Compound & Symmetry & System & Theory & Remark & Result \\
\hline
non-crystalline SiTaON (20.8 at.% Si, 14.4 at.% Ta, 38.9 at.% O and 25.9 at.% N) & - & - & ML-HSE06 hybrid DFT & a learned potential made the glass & estimated gap with tail states 3.21 eV \\
Rb3Ag3P2 & R-3m & - & ML-r2SCAN+rVV10, quasi-harmonic to first order & - & mean linear thermal expansion at 300 K by r2SCAN 22.4 10⁻⁶/K \\
non-crystalline zirconium lanthanum titanium niobium oxide (La/(Zr+La+Ti+Nb) = 0.3, Ti/(Zr+La+Ti+Nb) = 0.19, Nb/(Zr+La+Ti+Nb) = 0.17) & - & - & ML-r2SCAN with HSE06's shift & a learned potential made the glass; this method failed a lab check & estimated Tauc gap 4.50 eV \\
non-crystalline aluminum indium silicon oxide (In/(Al+In+Si) = 0.28, Si/(Al+In+Si) = 0.23) & - & - & ML-r2SCAN+rVV10 & a learned potential made the glass & Young's modulus 112 GPa \\
Pb$_5$Sb$_3$O$_9$I & P-1, no. 2 & - & ML-r2SCAN meta-GGA & - & hole mass 2.62 m_e \\
Ba3Ta2PuO9 & C2/m & - & ML-r2SCAN+U & - & formation energy -3.37 eV per atom \\
nickel monoaluminide (111)/yttrium orthoaluminate (001) contact & - & - & ML-r2SCAN+rVV10 with HSE06 band edges & this method failed a lab check & electron barrier 3.22 eV \\
interface of Al$_{0.25}$In$_{0.75}$As with InSb$_{0.75}$As$_{0.25}$, pseudomorphic on InAs$_{0.125}$P$_{0.875}$(001) & - & - & ML-HSE06+SOC & this method failed a lab check & electron barrier from the first layer into the second 0.11 eV \\
non-crystalline As-Te-Sb-Si (32 at.% Te, 20 at.% Sb and 7 at.% Si, balance As) & - & - & ML-r2SCAN+D3 & a learned potential made the glass & formation energy 0.07 eV/atom \\
Sr$_3$Mg$_2$Li$_2$As$_4$ & P-3m1, no. 164 & Mg vacancy defect, in the growth limit that most favours this defect & ML-r2SCAN with HSE06 band edges & further charges may be stable & formation energy with Fermi level in mid gap 0.72 eV \\
tantalum diboride/silicon(111) & - & - & ML-r2SCAN with HSE06 band edges & this method failed a lab check & electron barrier 0.52 eV \\
BiOI homobilayer & - & - & ML-r2SCAN+rVV10 & this method failed a lab check & work of separation 0.270 J/m² \\
Ru$_2$InSi & P4/mmm, no. 123 & - & ML-r2SCAN meta-GGA & - & plasma frequency 6.10 eV \\
ErPt$_3$/zinc sulfide (001) & - & - & ML-r2SCAN with HSE06 band edges & this method failed a lab check; 4f levels left out & electron barrier 1.13 eV \\
β-Al0.5In0.25Ga1.25O3/β-AlIn0.25Ga0.75O3 on β-Al0.75Ga1.25O3(010) & - & - & an ML model of a dielectric-dependent hybrid+SOC & this method failed a lab check & electron barrier from the first layer into the second 0.41 eV \\
ZnTa2O6 & P-31m & at 300 K & ML-r2SCAN meta-GGA & - & isotopically pure lattice thermal conductivity 3.2 W/(m K) \\
YSeF (yttrium selenide fluoride) & P4/nnc, no. 126 & - & ML-r2SCAN meta-GGA & - & bulk modulus 96 GPa \\
RbLaMgBr$_6$ & P-31c, no. 163 & - & ML-r2SCAN+rVV10 & - & mean electron effective mass 33 electron masses \\
non-crystalline tantalum tellurium germanium oxide (Ta$_{0.96}$Te$_{0.02}$Ge$_{0.02}$O$_{2.48}$) & - & - & ML-r2SCAN+rVV10 & a learned potential made the glass & formation energy -2.97 eV/atom \\
Ba$_2$ZnGe$_2$OSe$_6$ & P-42$_1$m, no. 113 & - & ML-r2SCAN meta-GGA & - & mean linear thermal expansion at 300 K 11.8 ppm/K \\
interface of Al$_{0.1875}$In$_{0.8125}$As with indium phosphide, pseudomorphic on GaSb(001) & - & - & ML-HSE06+SOC & this method failed a lab check & hole barrier from the first layer into the second 0.19 eV \\
KY3F10 & Fm-3m & interstitial H, in the growth that favours it most & ML-r2SCAN with HSE06 band edges & further charges may be stable & formation energy with Fermi level in mid gap 1.23 eV \\
CeTi$_2$Si$_2$C & P4/mmm, no. 123 & (111) surface plane & an ML model of the study of adsorption in HSE06+D4 (starting from r2SCAN's structures) & - & adsorption energy of H by HSE06+D4 -0.95 eV \\
TaZnAg$_7$S$_7$ & Pc, no. 7 & - & ML-r2SCAN+rVV10 & - & mean lattice thermal conductivity with one isotope of each element at 300 K by the Boltzmann equation in r2SCAN 0.297 W/(m K) \\
MnFe & R-3m, no. 166 & (01-15) surface plane & ML-r2SCAN meta-GGA & - & surface energy 2.00 J/m² \\
RbLiGeF$_6$ & P312, no. 149 & - & ML-r2SCAN+rVV10 & - & bulk modulus 33.2 GPa \\
1L-WSi$_2$N$_4$ in contact with rhenium(10-10) & - & - & ML-r2SCAN+rVV10 & - & unrelaxed work of separation 0.52 J/m² \\
interface of cadmium telluride with Mg$_{0.75}$Cd$_{0.25}$Te, pseudomorphic on MgTe(001) & - & - & ML-HSE06+SOC & this method failed a lab check & hole barrier from the first layer into the second 0.54 eV \\
Rb3Sb2Br9 & P-3m1 & (02-21) surface & ML-r2SCAN+rVV10 & - & surface energy 0.17 J/m² \\
Hf2Zn2In3GaP8 & Cmce & - & ML-r2SCAN meta-GGA & - & formation energy -0.48 eV per atom \\
BaAgP & P6$_3$/mmc, no. 194 & antisite Ba on the Ag sublattice & ML-DD-RSH-CAM & further charges may be stable & transition level above valence band (+1/0) 0.76 eV \\
interface of Ge$_{0.03125}$Si$_{0.96875}$ with Si$_{0.5}$Ge$_{0.4375}$Sn$_{0.0625}$, pseudomorphic on Si(001) & - & - & ML-HSE06+SOC & this method failed a lab check & hole barrier from the first layer into the second -0.64 eV \\